compound  method  remark  work of separation (WoS) [J/m2]
HfGeO4 (001) (scheelite structure)/Mo (110) interface  ML-r²SCAN+rVV10  this method failed a lab check  2.24